1. VFeRuAl [F-43m]: ML-DFT (r2SCAN) elastic shear modulus 148 GPa
2. 1L WSSe (Se side down) contacted by Al (110): ML-r2SCAN+rVV10 with HSE06 band edges (remark: this method failed a lab check) electron injection barrier 0.69 eV